Estimates for ideal, clean interfaces

estimated r²SCAN+rVV10 predicts that P63/mmc Co (10-10) grown on R-3c NaNO3 (11-20) (remark: this method failed a lab check: work of separation) has a work per unit area to separate the interface into two free surfaces of 0.72 J/m2.